crystal, symmetry, theory, static dielectric constant ε0
MgAl2Se4, "P42/nmc, tetragonal", ML-r2SCAN and r2SCAN+rVV10, 7.8
Cs6LiTl5Sn7, P21, ML-r2SCAN, 16.1
Sr6Ir3O14, "P3, trigonal", ML-PBEsol+U, 16.2
Ba7Ga2Si14Hg7BiP29, "I-4, tetragonal", ML-r2SCANh, 17.5
C12H18O2S, P-1, "ML-r2SCAN, with HSE06's ε∞", 3.62
In3PaSn2Te6, "C2/m, monoclinic", ML-r2SCAN and r2SCAN+rVV10, 57.8
CaZn2P2, P-3m1, ML-r2SCAN, 16.9
Zr2UNb2Ga2O15, P-31m, ML-r2SCAN, 41.7
Ca5ScNbHg6O12, P21, ML-r2SCAN, 13.6
SrTiO3, "R-3, rhombohedral", ML-r2SCANh, 20.6
BiCdO2Br, "P21/m, monoclinic", ML-r2SCAN and r2SCAN+rVV10, 15.3
Li3SbSe3, "R3c, rhombohedral", ML-r2SCAN and HSE06, 11.5
ScWO4, "C2, monoclinic", ML-r2SCAN+U and HSE06, 29.1
AgGa(SO4)2, P31, ML-r2SCAN, 8.0
Bi2Ga2Al2O9, "Pbam, orthorhombic", ML-r2SCAN+U and HSE06, 12.8
Ho2BaSeO6, "Pmc21, orthorhombic", ML-HSE06, 16.9